Rough figures, taken from calculations and perturbed at random

According to approximate HSE06 hybrid DFT, a pair made of Y replacing Zr and F replacing O (Y_Zr–F_O) in zircon-type ZrSiO4 has a pairing energy for neutral defects (> 0 is attractive) of 6.41 eV. According to approximate HSE06 hybrid DFT, a pair made of Ga at a substitutional site and B at a substitutional site (Ga_Si–B_Si) in diamond cubic Si [Fd-3m] has a pairing energy for (B_Si-Ga_Si)^0 formed from B_Si^- + Ga_Si^- + 2 h⁺ (> 0 is attractive) of -0.37 eV. At the approximate HSE06 hybrid DFT level, a pair made of H in an interstitial position and F replacing O (H_i–F_O) in zircon-type HfSiO4 (remark: some electrons of F_O–H_i(-4) may be the host's own; the host may rearrange around F_O(-1)) shows a pairing energy for (F_O-H_i)^4- formed from F_O^- + H_i^- + 2 e⁻ (> 0 is attractive) of 0.78 eV. According to approximate HSE06 hybrid DFT, Ge on Ga's site next to Zn on Ga's site in beta-Ga2O3 [C2/m] has a pairing energy for (Ge_Ga-Zn_Ga)^0 formed from Ge_Ga^+ + Zn_Ga^- (> 0 is attractive) of 0.89 eV.